Estimates, from a fitted model

Columns: ML-estimated band gap [electron-volts]; ML-estimated average atomic volume [Å³ per atom]; ML-estimated ΔH_f [eV per atom]; ML-estimated incompressibility [GPa]
Ag3 Ba1 Rb1 Te5 Zr1 is 1.1, 32.1, -0.89, 26.2
Mg1.25Cu0.75SiO4 is 3.4, 10.55, -2.69, 124
Fe1 Ge2 Nd1 O7 is 2.6, 12.46, -2.35, 129
Dy2 S28 W7 Zr2 is 1.7, 25.5, -0.87, 32.3
As1 Cl1 Hg3 Se4 is 2.2, 26.4, -0.32, 29.4
ZnCuAgSnSe4 (I-4) is 1.0, 24.4, -0.45, 54
Ge0.95Si0.05Sb2Te4 is 0.41, 30.4, -0.16, 33.7
Sb0.04N1.96 is 6.5, 19.09, 0.29, 3.53
Mg2N3V is 2.5, 11.89, -1.06, 117
In0.45Ga0.5As0.55P0.5 is 1.5, 23.7, -0.39, 72
sodium rubidium tungsten oxide (NaRbWO4) is 5.3, 17.81, -2.32, 30.2
B5 Ba1 O9 Rb1 is 4.3, 12.78, -2.77, 36.7
AlAs0.04Sb0.96 is 1.6, 28.7, -0.27, 57
iron manganese lead oxide (Fe2Mn2.56Pb0.44O8) is 1.3, 10.24, -1.82, 184
molybdenum tungsten sulfide (Mo0.58W0.42S2) is 2.0, 17.77, -0.95, 54
NaMnRhO4 is 1.2, 11.06, -1.63, 103
KSm0.98Nd0.02P2S7 is 2.9, 24.3, -1.07, 24.5
O21 Pb4 S6 V2 is 3.1, 13.76, -1.60, 38.2
O6 Rh1 Sb1 Sr2 is 2.1, 12.53, -2.28, 163
Ag0.04Al2Cu0.96LiSe4 is 3.0, 22.1, -1.04, 59
sodium lanthanum sulfide (Na4La2S5) is 3.1, 24.3, -1.85, 39.8
CsHo2Ag3Se5 is 1.8, 26.1, -1.25, 45.0
orthorhombic Sr3ReI0.06Br1.94O5 (Cmcm, No. 63) is 1.7, 19.36, -2.57, 50
Ag1 In2 S6 Yb1 is 1.4, 22.2, -0.96, 62